formula, space group, method, plasma frequency [eV]
Ca₄Pt₇Ga₆, Im3̄m, ML-DFT-r2SCAN, 3.70
Ta₁₂Rh₃Bi, Pmmm, ML-DFT-r2SCAN, 2.52
In₂Ru₂Ga, Cmcm, ML-DFT-r2SCAN, 3.62
NaTaOs₃Br₄O₁₀, I4/mmm, ML-r2SCAN+rVV10, 2.90